Approximate values from a learned model for materials that may not exist (not calculations)

MgSn2O5 (space group P1, no. 1) by ML-r²SCAN => electronic contribution to the dielectric constant from r2SCAN 3.83
CaYGaGeO6 (space group Pm, no. 6) by ML-r²SCAN => electronic contribution to the dielectric constant from r2SCAN 4.03
ordered Al1.5In0.5S3 (space group I4_1/a, no. 88) by ML-HSE => electronic part of the relative permittivity (εel) 4.89
TbNdPd2O7 (space group Fd-3m, no. 227) by ML-GGA-PBEsol => electronic part of the relative permittivity (εel) 9.8
Rb2PtO2 (space group I4/mmm) by ML-r²SCAN => electronic contribution to the dielectric constant from r2SCAN 3.33
AgNb(AsO4)2 (space group P-3m1, no. 164) by ML-HSE06, on the structure from r²SCAN+U => electronic part of the relative permittivity (εel) 3.43
Ba4Hf11O26 (space group P1) by ML-r²SCANh => electronic part of the relative permittivity (εel) 3.93
Mn3W4Sn6O24 (space group P-1, no. 2) by ML-HSE => electronic part of the relative permittivity (εel) 5.06
KPr(SO4)2 (space group P-1, no. 2) by ML-HSE => electronic part of the relative permittivity (εel) 2.60
Sr12Sc2Be4SiN14 (space group Fmm2, no. 42) by ML-r²SCAN => electronic part of the relative permittivity (εel) 5.33
Sr2Tl6Ga4O17 (space group Fmm2, no. 42) by ML-r²SCAN => electronic part of the relative permittivity (εel) 5.46
ScInMoF6 (space group C2, no. 5) by ML-r²SCAN+U and HSE06 => electronic part of the relative permittivity (εel) 2.60